Approximate values from a learned model for possibly hypothetical materials.

ML-r2SCAN meta-GGA predicts that MgInAsSe (Pmm2, No. 25) has a predicted band-gap energy of 0.95 eV.

ML-r2SCAN meta-GGA gives BaZn2(YO3)2 (P-1, No. 2) a predicted band-gap energy of 3.24 eV.

ML-r2SCAN meta-GGA gives SnCa2Pd9 (R-3m) a predicted band-gap energy of 0.00 eV.

ML-r²SCAN+rVV10 predicts that Cs2GeCl4 (Pnma, No. 62) has a predicted band-gap energy of 3.88 eV.

ML-r2SCAN meta-GGA gives Ca2Ge2P4S13 (I4_1/amd, No. 141) a predicted band-gap energy of 2.63 eV.

ML-r2SCAN meta-GGA predicts that Mg5InAs4Pd (P-6c2, No. 188) has a predicted band-gap energy of 0.00 eV.

ML-r2SCAN meta-GGA gives Ba16Ti15RuO48 (I4mm, No. 107) a predicted band-gap energy of 0.62 eV.

ML-r2SCAN meta-GGA predicts that TiP2WO10 (Pc, No. 7) has a predicted band-gap energy of 2.65 eV.

ML-r2SCAN meta-GGA gives ordered Ga0.5In0.5Pt3 (P4/mmm, No. 123) a predicted band-gap energy of 0.00 eV.

ML-r²SCAN+rVV10 predicts that Au(SeH)Se (C2/m, No. 12) has a predicted band-gap energy of 0.00 eV.

ML-r²SCAN+rVV10 gives Al2O2Se (Cmc2_1, No. 36) a predicted band-gap energy of 3.17 eV.

ML-r²SCANh gives Sc2SnTe (I-42d, No. 122) a predicted band-gap energy of 0.21 eV.